| Compound | Symmetry | Theory | Result |
|---|---|---|---|
| rubidium thallium cerium selenide (RbTl₃Ce₂Se₆) | C2/m | ML-r2SCAN+rVV10 | predicted min. direct gap 0.70 eV |
| CaGeVO₅ | C2/c | ML-r2SCAN+U | density of states effective mass of holes 8.7 m0 |
| Ca₂OS | R-3m | ML-r2SCAN+rVV10 | vibrational free energy at 50 K 45.3 meV/atom |
| PdCoAl5 | P4/mmm | ML-DFT (r2SCAN) | interband ε_2 at 1.25 eV 17.8 |